Estimated by a model fitted to DFT

ML-estimated r2SCAN+rVV10 predicts that Ti(0001) on Si-ended Mo3Si(110) (A15 structure) (remark: this method has passed no lab check, and failed one on pairs that react) has a separation work of 4.66 J/m^2. ML-estimated r2SCAN+rVV10 gives rock-salt InTe (111) with a hexagonal Ti (10-11) overlayer an ideal work of separation (W_sep) of 2.56 J/m^2. ML-estimated r2SCAN+rVV10 predicts that orthorhombic BaB2Se6 (001) with a L10 NbIr (110) overlayer (remark: this method failed a lab check: work of separation) has an ideal work of separation (W_sep) of 2.23 J/m^2. ML-estimated r2SCAN+rVV10 gives rhombohedral BaSnF6 (11-20) with a fcc Cu (100) overlayer (remark: this method failed a lab check: work of separation) an ideal work of separation (W_sep) of 0.4 J/m^2. ML-estimated r2SCAN+rVV10 gives tetragonal TiAl3 (112) with a cubic YPt3 (100) overlayer an ideal work of separation (W_sep) of 4.58 J/m^2. ML-estimated r2SCAN+rVV10 predicts that Cmcm ZrSi2(010) on Fd-3m Fe3O4(100) has an ideal work of separation (W_sep) of 2.58 J/m^2. ML-estimated r2SCAN+rVV10 gives pyrite-type RuTe2 (100) with a trirutile MgSb2O6 (100) overlayer an ideal work of separation (W_sep) of 0.74 J/m^2. ML-estimated r2SCAN+rVV10 gives cubic ZnGa2O4 (111) with a fcc Al (111) overlayer (remark: this method failed a lab check: work of separation) an ideal work of separation (W_sep) of 2.69 J/m^2.